Neural-network predictions (not first-principles results):

Compound & Functional & Remark & Gate electrode EWF [eV] \\
\hline
Sb3Ag on amorphous SiO2 & ML-r2SCAN meta-GGA & a learned potential made the glass; this method failed a lab check & 4.25 \\